Surrogate-model predictions

With ML-estimated r²SCAN+rVV10, we obtain for PdCoO2 (0001) [R-3m]/Ti5Al2C3 (0001) [R-3m] a work of separation of 7.02 J/m². Calculations on R-3m Bi(0001) on Cmcm CrB(111) with ML-estimated r²SCAN+rVV10 yield a work of separation of 1.22 J/m². With ML-estimated r²SCAN+rVV10, we obtain for ScSe (100) [Fm-3m]/NbPd3 (001) [I4/mmm] a work of separation of 2.61 J/m². Calculations on I-42d CuInS2(101) on P-3m1 SnSe2(0001) with ML-estimated r²SCAN+rVV10 yield a work of separation of 0.27 J/m². Calculations on NiSi2 (111) [Fm-3m]/LaNi2 (111) [Fd-3m] with ML-estimated r²SCAN+rVV10 yield a work of separation of 2.9 J/m². Calculations on KrF2 (101) [I4/mmm]/SrSb2O6 (10-11) [P-31m] with ML-estimated r²SCAN+rVV10 yield a work of separation of 0.58 J/m². Calculations on AlSb (100) [F-43m]/Sr2TiO4 (001) [I4/mmm] with ML-estimated r²SCAN+rVV10 yield a work of separation of 1.1 J/m². Calculations on LuS (100) [Fm-3m]/CaSnO3 (10-14) [R-3] with ML-estimated r²SCAN+rVV10 (remark: this method failed a lab check: work of separation) yield a work of separation of 2.34 J/m². With ML-estimated r²SCAN+rVV10, we obtain for CoPt (001) [P4/mmm]/YPt3 (100) [Pm-3m] a work of separation of 4.82 J/m². With ML-estimated r²SCAN+rVV10, we obtain for WTe2 (001) [Pmn21]/Ru (0001) [P63/mmc] a work of separation of 1.74 J/m². With ML-estimated r²SCAN+rVV10, we obtain for LiH (100) [Fm-3m]/PbF4 (001) [I4/mmm] a work of separation of 1.56 J/m². With ML-estimated r²SCAN+rVV10, we obtain for HfW2 (100) [Fd-3m]/SrMg2As2 (0001) [P-3m1] (remark: this method failed a lab check: work of separation) a work of separation of 2.65 J/m².